Values estimated by a neural network.

compound & space group & system & functional & remark & result \\
\hline
BaGe2S4 & P21/m & Ge vacancy, in the growth that favours it most & ML-r²SCAN with HSE06 band edges & further charges may be stable & E$_{form}$ (E$_{F}$ at midgap) 1.37 eV \\
Ba$_{6}$Sc$_{6}$Cu$_{4}$Sn$_{5}$Se$_{10}$S$_{5}$ & C2/c & - & ML-DFT (r2SCAN) & - & compression modulus 57 GPa \\
Mn5Fe36GeS6 & Immm & - & ML-DFT (r2SCAN) & - & compression modulus 125 GPa \\
Ag$_{2}$Sc$_{2}$ZrS$_{6}$ & P$\bar{3}$1m & - & ML-DFT (r2SCAN) & - & electron band mass 0.86 m_e \\
film of orthorhombic YGe(001) on rhombohedral KErTe$_{2}$(11$\bar{2}$0), coincidence cell 4 & - & - & ML-r²SCAN+rVV10 with HSE06 band edges & this method failed a lab check; 4f levels left out & n-SBH 0.44 eV \\
cubic Cu(100) with a cubic Ge(110) overlayer, coincidence cell 3 & - & - & ML-r²SCAN+rVV10 & this method failed a lab check & ideal work of separation 2.40 J/m2 \\
BaCd$_{2}$O$_{3}$(100) slab & Immm & - & ML-DFT (r2SCAN) & - & IP 4.36 eV \\
1L BiOI on a Sn(100) electrode & - & - & ML-r²SCAN+rVV10 & - & W$_{ad}$ (unrelaxed) 0.30 J/m2 \\